ML estimates for materials that may not exist (not calculations)

CaPd4Sn2 in I4/mcm, Pd and Sn on each other's sites, charge: 0 by ML-r2SCAN -> close anti-site pair energy 1.51 eV
La2EuFeSi6 in P2_1, Fe_Si–Si_Fe double antisite, charge: 0 by ML-r2SCAN -> close anti-site pair energy 1.46 eV
K2Cr3S6 in P21/m, K and S on each other's sites, charge: 0 by ML-r²SCAN+rVV10 -> close anti-site pair energy 4.06 eV
MnFeRuAs in F-43m, Fe_Ru–Ru_Fe double antisite, charge: 0 by ML-r2SCAN -> close anti-site pair energy -0.19 eV